Surrogate-model predictions

Task: estimate the surrogate DFT-HSE06 result for hydrogen at an interstitial site adjacent to a tungsten substitutional on titanium in rutile TiO$_{2}$ [P4$_{2}$/mnm, no. 136] (remark: shallow levels aren't counted).
Answer: (3+/2+) thermodynamic transition level above the valence band edge 2.7 eV